1. Ag1 As2 Ga2 P1 (I-4m2, tetragonal): ML-DFT-HSE06 electronic contribution to the dielectric constant 12.7
2. Pm-3m RbGeI3(110) on Fm-3m PbS(100), fit 2: ML-r²SCAN+rVV10 with HSE06 band edges valence band discontinuity ΔE_v (positive if higher in RbGeI3) -0.13 eV
3. monolayer MoSe2 on Pb(100): ML-r²SCAN+rVV10 unrelaxed work of separation W_sep 0.38 J/m^2
4. Ba1 In2 S5 Si1 Te3 (Pc, monoclinic), Te-on-Si antisite, in the growth limit that most favours this defect: ML-r²SCAN+rVV10 with HSE06 band edges (remark: further charges may be stable) defect formation energy at mid-gap 1.21 eV